| formula | space group | system | functional | remark | result |
|---|---|---|---|---|---|
| MgMn$_2$Ga$_3$Ir$_3$ | P4mm | - | ML-DFT (r2SCAN) | - | E$_{coh}$ per atom 4.64 eV atom⁻¹ |
| La4CNSe2 | P2/m | - | ML-DFT (r2SCAN) | - | shear sound velocity 2.75 km/s |
| Cs$_2$PdF$_4$ | P4/mmm | at 300 K | ML-DFT (r2SCAN) | - | median group velocity v$_g$ of the heat carriers 1.44 km/s |
| ErRuCu | Imma | - | ML-DFT (r2SCAN) | 4f moments left out | modulus of the electron spin polarization P(E$_F$) 6.0 % |